Approximate values: calculated results with some random noise added.

We consider C substituting for Ge in plane 2 (site 5, 3 Ge and 1 Si neighbors) at the a-Ti0.50(Si,Ge)0.50/Si0.5Ge0.5 interface, wide sample 9, for which the approximate r2SCAN (Ansatz, on VASP's structure) shift of the electron barrier is about 0.1 eV.
For In for Si in plane 2 (site 1, with 4 Si as neighbours) at a contact of amorphous Ti0.33Si0.67 on Si, sample 4, the approximate r2SCAN (VASP, relaxed) shift of the electron barrier is about 0.2 eV.
In approximate r2SCAN (VASP, relaxed), the shift of the electron barrier associated with Ga for Ge in plane 2 (site 2, with 1 Ge and 3 Si as neighbours) at a contact of amorphous Ti0.33(Si,Ge)0.67 on Si0.5Ge0.5, sample 4 is about 0.33 eV.
Using approximate HSE06 (Ansatz, unrelaxed), we find that the shift of the electron barrier for Si0.5Ge0.5 contacted by an amorphous Ti0.33(Si,Ge)0.67 film incorporating boron on silicon site 7 (adjacent to 4 Ti, 2 Ge and 2 Si, sample 4) is about 0.02 eV.
